Surrogate-model predictions

formula	functional	remark	work of separation [J/m²]
W(111) [Pm-3n]/Ta4N5(100) [I4/m] stack	ML-predicted r2SCAN+rVV10	-	4.68
Rh2P(110) [Fm-3m]/CdZnTe2(100) [P-4m2] [zincblende (110)] stack	ML-predicted r2SCAN+rVV10	this method failed a lab check: work of separation	1.31
Rb2S(110) [Fm-3m]/Bi2GeTe4(0001) [R-3m] stack	ML-predicted r2SCAN+rVV10	-	0.33
Ta3I7(001) [Cmce]/Si2CN4(100) [Aea2] stack	ML-predicted r2SCAN+rVV10	-	0.3
R-3m As(0001) on Pnma SrH2(001)	ML-predicted r2SCAN+rVV10	this method failed a lab check: work of separation	0.53
Pm-3m ScAl3(110) on Cmc21 K2S3(100)	ML-predicted r2SCAN+rVV10	this method failed a lab check: work of separation	1.84
Pm-3m FeCo(110) on Pna21 ZnCl2(100)	ML-predicted r2SCAN+rVV10	this method failed a lab check: work of separation	1.09
InNbO4(11-1) [P2/c]/ZnS(10-10) [P6_3mc] [4H polytype] stack	ML-predicted r2SCAN+rVV10	-	0.8
ZnF2(100) [P4_2/mnm]/SiO2(10-10) [P3_221] stack	ML-predicted r2SCAN+rVV10	-	2.61
ZrRh3(111) [Pm-3m]/NaCl(110) [Fm-3m] stack	ML-predicted r2SCAN+rVV10	this method failed a lab check: work of separation	0.83
P-6m2 MoP(10-10) on Pm-3m HfRu(100)	ML-predicted r2SCAN+rVV10	-	5.12
NbAu2(10-10) [P6/mmm]/Mo2C(111) [Pbcn] stack	ML-predicted r2SCAN+rVV10	-	4.88
W(111) [Im-3m]/Ba2Bi2O5(10-1) [P2_1/c] stack	ML-predicted r2SCAN+rVV10	this method failed a lab check: work of separation	2.38
TiN(100) [Fm-3m]/Ba2BiSbO6(01-12) [R-3] stack	ML-predicted r2SCAN+rVV10	this method failed a lab check: work of separation	0.9
Ta2Si(211) [I4/mcm]/Ta2AlC(0001) [P6_3/mmc] stack	ML-predicted r2SCAN+rVV10	-	5.24
Ge2ON2(010) [Cmc2_1]/Ga2O3(10-11) [R-3c] stack	ML-predicted r2SCAN+rVV10	-	2.32
Cu(110) [Fm-3m]/MgAg(100) [Pm-3m] stack	ML-predicted r2SCAN+rVV10	-	2.47
CoPt(001) [P4/mmm]/Ta3N5(110) [Cmcm] stack	ML-predicted r2SCAN+rVV10	this method failed a lab check: work of separation	2.53
Au(100) [Fm-3m]/NbPd3(112) [I4/mmm] stack	ML-predicted r2SCAN+rVV10	-	3.16
I4/mcm Hf2Ge(112) on Fm-3m CoSi2(110)	ML-predicted r2SCAN+rVV10	-	3.71
Pd(100) [Fm-3m]/YNiBi(110) [F-43m] stack	ML-predicted r2SCAN+rVV10	this method failed a lab check: work of separation	3.21
Pd3Sn(110) [Pm-3m]/WC(10-10) [P-6m2] stack	ML-predicted r2SCAN+rVV10	-	3.62
TiTe2(0001) [P-3m1]/Y2C(0001) [R-3m] stack	ML-predicted r2SCAN+rVV10	-	2.49
ZrB2(0001) [P6/mmm]/LaSe(100) [Fm-3m] stack	ML-predicted r2SCAN+rVV10	-	2.67
SrPd5(0001) [P6/mmm]/BeO(0001)A [P6_3mc] stack	ML-predicted r2SCAN+rVV10	this method failed a lab check: work of separation	1.52
Tm(10-10) [P6_3/mmc]/OsAs2(010) [Pnnm] stack	ML-predicted r2SCAN+rVV10	this method failed a lab check: work of separation	3.55
Pd13Te3(100) [Fd-3m]/ThSe(100) [Fm-3m] stack	ML-predicted r2SCAN+rVV10	-	2.8
Al2O3(100) [C2/m]/Ca3V2O8(201) [C2/m] stack	ML-predicted r2SCAN+rVV10	-	0.75
Fe3Al2Si4(021) [Cmcm]/Ru(0001) [P6_3/mmc] stack	ML-predicted r2SCAN+rVV10	-	4.81
Rb2ZnCl4(010) [Pnma]/CaPtO3(110) [Cmcm] stack	ML-predicted r2SCAN+rVV10	-	0.78
B(01-12) [R-3m]/PtS(001) [P4_2/mmc] stack	ML-predicted r2SCAN+rVV10	-	3.21
Ni3B(010) [Pnma]/NaNO3(0001) [R-3c] stack	ML-predicted r2SCAN+rVV10	this method failed a lab check: work of separation	0.87